Estimated by a model fitted to DFT

| crystal | system | method | remark | result |
|---|---|---|---|---|
| monoclinic HfO2 | complex of one C atom in an interstitial position and Ba on the Hf sublattice at nearest-neighbour separation | ML-predicted HSE06 | shallow levels aren't counted | thermodynamic charge transition level (0/-1) from the valence band 3.38 eV |
| wurtzite AlN | Zr on Al's site next to interstitial Na | ML-HSE06 | shallow levels aren't counted | +1/0 charge-state transition energy above the VBM 4.45 eV |